Estimated by a model fitted to DFT

Q: What does ML-predicted r2SCAN+rVV10 give for a film of Mo(110) on WC(10-10)?
A: The ideal work of separation is 5.78 J m⁻².

Q: What does ML-predicted r2SCAN+rVV10 give for a film of LaPt2(111) on Nb(111)?
A: The ideal work of separation is 3.02 J m⁻².